ML estimates for possibly hypothetical materials:

ML-r2SCAN+rVV10 with HSE06 band edges run on hexagonal CdS(11-20) with a LaFeO3(100) overlayer finished: valence-band offset (LaFeO3 minus CdS) = -0.57 eV
ML-r2SCAN+rVV10 with HSE06 band edges run on InP(100) with a NiO(100) overlayer, fit 2 finished: valence-band offset (NiO minus InP) = -1.18 eV
ML-r2SCAN+rVV10 with HSE06 band edges run on BaSrTi2O6(100) [perovskite (110)] with a Cu3VSe4(110) overlayer, fit 2 finished: valence-band offset (Cu3VSe4 minus BaSrTi2O6) = 2.24 eV
ML-r2SCAN+rVV10 with HSE06 band edges run on P-4m2 InGaP2(112) [zincblende (110)] on Fm-3m CdO(100) finished: valence-band offset (InGaP2 minus CdO) = 1.36 eV
ML-r2SCAN+rVV10 with HSE06 band edges run on SiC2N4(110) with an AlGa3N4(010) [wurtzite (11-20)] overlayer finished: valence-band offset (AlGa3N4 minus SiC2N4) = 0.65 eV
ML-r2SCAN+rVV10 with HSE06 band edges run on SiC(100) [F-43m] with a Ca2PI(10-14) overlayer finished: valence-band offset (Ca2PI minus SiC) = 0.24 eV
ML-r2SCAN+rVV10 with HSE06 band edges run on NiBr2(0001) with an InGaP2(100) [zincblende (110)] overlayer finished: valence-band offset (InGaP2 minus NiBr2) = 1.74 eV
ML-r2SCAN+rVV10 with HSE06 band edges run on AuBr(001) with an YScO3(100) overlayer finished: valence-band offset (YScO3 minus AuBr) = -1.12 eV
ML-r2SCAN+rVV10 with HSE06 band edges run on SrMg2N2(0001) with a hexagonal ZnS(10-10) [4H polytype] overlayer finished: valence-band offset (ZnS minus SrMg2N2) = -1.03 eV
ML-r2SCAN+rVV10 with HSE06 band edges run on P-3m1 MgI2(0001) on I-42d AgAlS2(103) finished: valence-band offset (MgI2 minus AgAlS2) = 0.07 eV
ML-r2SCAN+rVV10 with HSE06 band edges run on R-3m RbYS2(0001) on F-43m InP(111)B finished: valence-band offset (RbYS2 minus InP) = -1.00 eV
ML-r2SCAN+rVV10 with HSE06 band edges run on Pmn21 Cu2ZnSiS4(010) on F-43m GaN(110) finished: valence-band offset (Cu2ZnSiS4 minus GaN) = 0.94 eV